Predictions of a model fitted to DFT for real and hypothetical materials (not simulated directly):

crystal & space group & system & functional & remark & result \\
\hline
Ni$_5$Ca$_2$O$_{12}$ & P$\bar{1}$ & - & ML-r2SCAN+U & - & bulk modulus K 116 GPa \\
manganese (Mn) & P4$_1$32 & Pd at infinite dilution & ML-r²SCAN & - & heat of solution ΔH$_{sol}$ from the pure element -0.67 eV \\
interface between Y$_5$Si$_3$ and InAlP$_2$ (001) & - & - & ML-r²SCAN & - & interfacial energy σ -1.06 J m⁻² \\
amorphous Se38As21S41 & - & - & an ML model of a learned potential & - & density (d) 3.32 g cm⁻³ \\
rhombohedral Ba$_2$NF (0001)/tetragonal CdSnP$_2$ (110) heterojunction & - & - & ML-r2SCAN+rVV10 with HSE06 band edges & - & ΔE$_v$ (Ba$_2$NF relative to CdSnP$_2$) 0.40 eV \\
Na$_3$ZnN$_2$ & P6$_3$/mmc & - & ML-r²SCAN & - & bulk resistivity at room temperature 52 uOhm cm \\
chalcopyrite lithium aluminum telluride & - & - & ML-r²SCAN & - & r2SCAN high-frequency relative permittivity 5.51 \\
Cu$_2$CaS$_2$ & P$\bar{3}$m1 & Li$_{Ca}$ & ML-HSE & further charges may be stable & E(0/−1) - E$_{VBM}$ 0.02 eV \\
Mo$_2$Ag$_2$S$_7$ & P$\bar{4}$2$_1$m & - & ML-r2SCAN+rVV10 & - & bulk modulus K 24.3 GPa \\
orthorhombic Ag$_3$Sn (100) contact to cubic CsBr (100) & - & - & ML-r2SCAN+rVV10 with HSE06 band edges & this method failed a lab check & Schottky barrier height for electrons 2.58 eV \\
SnBaGe(0001) surface & P$\bar{3}$m1 & - & ML-r²SCAN & - & work function Φ 1.71 eV \\
Bi2AlO5 & Pmc21 & - & ML-r²SCAN & - & m$_h$* 2.69 m_0 \\